# Properties predicted by machine learning for possibly hypothetical materials (not calculations)

ML-HSE06 with spin–orbit coupling gives the Ga0.5In0.5P/AlSb0.625As0.375 interface, pseudomorphic on GaAs(001) (remark: this method failed a lab check) a band offset CBM(second layer) − CBM(first layer) of -0.14 eV. ML-HSE06 with spin–orbit coupling gives the Al0.5625In0.4375As/In0.125Al0.875As0.125P0.875 interface, pseudomorphic on GaP(001) (remark: this method failed a lab check) a band offset CBM(second layer) − CBM(first layer) of -0.11 eV. ML-HSE06 with spin–orbit coupling predicts that the ZnTe0.1875Se0.8125/ZnTe0.5625S0.4375 interface, pseudomorphic on Ge(110) (remark: this method failed a lab check) has a band offset CBM(second layer) − CBM(first layer) of 0.29 eV. ML-HSE06 with spin–orbit coupling gives Zn0.25Cd0.75S0.5Se0.5/In0.4375Al0.5625As on InP(001) (remark: this method failed a lab check) a band offset CBM(second layer) − CBM(first layer) of 0.53 eV. ML-HSE06 with spin–orbit coupling gives Si0.8125Ge0.1875/Si0.5Ge0.5 on Ge(110) (remark: this method failed a lab check) a band offset CBM(second layer) − CBM(first layer) of 0.21 eV. ML-HSE06 with spin–orbit coupling gives the Ga0.125In0.875As/Al0.625Ga0.375As0.5Sb0.5 interface, pseudomorphic on InAs0.9375Sb0.0625(110) (remark: this method failed a lab check) a band offset CBM(second layer) − CBM(first layer) of 0.99 eV. ML-HSE06 with spin–orbit coupling gives the In0.0625Al0.3125Ga0.625As/Hg0.25Mg0.75S0.875Te0.125 interface, pseudomorphic on InP(110) (remark: this method failed a lab check) a band offset CBM(second layer) − CBM(first layer) of 0.00 eV. ML-HSE06 with spin–orbit coupling gives the In0.3125Ga0.6875As0.5Sb0.5/GaSb0.5As0.5 interface, pseudomorphic on GaP(001) (remark: this method failed a lab check) a band offset CBM(second layer) − CBM(first layer) of 0.25 eV. ML-HSE06 with spin–orbit coupling predicts that the gallium phosphide/Al0.375Ga0.625As0.9375Sb0.0625 interface, pseudomorphic on In0.375Al0.625As(001) (remark: this method failed a lab check) has a band offset CBM(second layer) − CBM(first layer) of 0.25 eV. ML-HSE06 with spin–orbit coupling predicts that the Al0.5625In0.4375As/Al0.75In0.25As interface, pseudomorphic on GaAs(001) (remark: this method failed a lab check) has a band offset CBM(second layer) − CBM(first layer) of -0.01 eV. ML-HSE06 with spin–orbit coupling predicts that the In0.125Al0.6875Ga0.1875N/Al0.6875In0.3125N interface, pseudomorphic on In0.1875Ga0.8125N(0001) (remark: this method failed a lab check) has a band offset CBM(second layer) − CBM(first layer) of -0.51 eV. ML-HSE06 with spin–orbit coupling gives GaAs/Si0.34375Ge0.65625 on Ge(110) (remark: this method failed a lab check) a band offset CBM(second layer) − CBM(first layer) of -0.06 eV. ML-HSE06 with spin–orbit coupling predicts that the Ge0.34375Si0.65625/Ge0.84375Sn0.15625 interface, pseudomorphic on Si0.125Ge0.875(110) (remark: this method failed a lab check) has a band offset CBM(second layer) − CBM(first layer) of 0.04 eV. ML-HSE06 with spin–orbit coupling predicts that Si/Si0.96875Ge0.03125 on Ge(001) (remark: this method failed a lab check) has a band offset CBM(second layer) − CBM(first layer) of 0.02 eV. ML-HSE06 with spin–orbit coupling gives the gallium antimonide/magnesium sulfide interface, pseudomorphic on In0.25Ga0.75As(001) (remark: this method failed a lab check) a band offset CBM(second layer) − CBM(first layer) of 0.30 eV. ML-HSE06 with spin–orbit coupling gives the Ga0.125Al0.875Sb/In0.625Al0.375As0.75Sb0.25 interface, pseudomorphic on In0.8125Al0.1875As(001) (remark: this method failed a lab check) a band offset CBM(second layer) − CBM(first layer) of -0.71 eV. ML-HSE06 with spin–orbit coupling gives the zinc selenide/In0.0625Al0.3125Ga0.625As0.875P0.125 interface, pseudomorphic on GaAs(001) (remark: this method failed a lab check) a band offset CBM(second layer) − CBM(first layer) of 0.19 eV. ML-HSE06 with spin–orbit coupling gives In0.6875Ga0.3125As0.4375Sb0.5625/In0.625Al0.375As on GaSb(001) (remark: this method failed a lab check) a band offset CBM(second layer) − CBM(first layer) of 0.12 eV. ML-HSE06 with spin–orbit coupling predicts that AlAs0.0625Sb0.9375/Al0.0625Ga0.9375Sb on In0.25Al0.75As(001) (remark: this method failed a lab check) has a band offset CBM(second layer) − CBM(first layer) of 0.14 eV. ML-HSE06 with spin–orbit coupling predicts that the Zn0.9375Mg0.0625O/zinc oxide interface, pseudomorphic on GaN(0001) (remark: this method failed a lab check) has a band offset CBM(second layer) − CBM(first layer) of -0.10 eV. ML-HSE06 with spin–orbit coupling gives the GaP0.125As0.875/Al0.8125In0.1875P interface, pseudomorphic on AlAs0.1875P0.8125(001) (remark: this method failed a lab check) a band offset CBM(second layer) − CBM(first layer) of -0.42 eV. ML-HSE06 with spin–orbit coupling predicts that the cadmium selenide/GaSb0.5As0.5 interface, pseudomorphic on InP(001) (remark: this method failed a lab check) has a band offset CBM(second layer) − CBM(first layer) of 0.53 eV. ML-HSE06 with spin–orbit coupling predicts that the Al0.4375In0.5625P/Al0.9375In0.0625As interface, pseudomorphic on Si0.75Ge0.25(110) (remark: this method failed a lab check) has a band offset CBM(second layer) − CBM(first layer) of -0.02 eV. ML-HSE06 with spin–orbit coupling gives AlAs0.5625P0.4375/In0.25Al0.3125Ga0.4375As on InP(001) (remark: this method failed a lab check) a band offset CBM(second layer) − CBM(first layer) of 0.01 eV. ML-HSE06 with spin–orbit coupling predicts that the cadmium telluride/Mg0.4375Cd0.5625Te interface, pseudomorphic on CdTe(110) (remark: this method failed a lab check) has a band offset CBM(second layer) − CBM(first layer) of 0.37 eV. ML-HSE06 with spin–orbit coupling predicts that the gallium phosphide/Hg0.125Mg0.875S0.6875Te0.3125 interface, pseudomorphic on InP(001) (remark: this method failed a lab check) has a band offset CBM(second layer) − CBM(first layer) of 0.34 eV. ML-HSE06 with spin–orbit coupling gives the Al0.875Ga0.125As0.3125P0.6875/Mg0.625Hg0.375S interface, pseudomorphic on AlP(001) (remark: this method failed a lab check) a band offset CBM(second layer) − CBM(first layer) of -0.46 eV. ML-HSE06 with spin–orbit coupling predicts that the InP0.5As0.5/Al0.625Ga0.375As0.75Sb0.25 interface, pseudomorphic on GaAs0.625Sb0.375(001) (remark: this method failed a lab check) has a band offset CBM(second layer) − CBM(first layer) of 0.84 eV. ML-HSE06 with spin–orbit coupling gives In0.75Ga0.25As/Al0.3125Ga0.6875P on In0.0625Ga0.9375P(001) (remark: this method failed a lab check) a band offset CBM(second layer) − CBM(first layer) of 0.61 eV. ML-HSE06 with spin–orbit coupling predicts that the GaP0.625As0.375/aluminum arsenide interface, pseudomorphic on GaAs(001) (remark: this method failed a lab check) has a band offset CBM(second layer) − CBM(first layer) of -0.13 eV. ML-HSE06 with spin–orbit coupling predicts that the In0.4375Ga0.5625As0.75P0.25/Zn0.5625Cd0.3125Mg0.125S0.625Se0.375 interface, pseudomorphic on GaAs(001) (remark: this method failed a lab check) has a band offset CBM(second layer) − CBM(first layer) of 0.15 eV. ML-HSE06 with spin–orbit coupling gives the In0.0625Al0.6875Ga0.25Sb/Al0.8125In0.1875Sb interface, pseudomorphic on InAs(110) (remark: this method failed a lab check) a band offset CBM(second layer) − CBM(first layer) of -0.05 eV.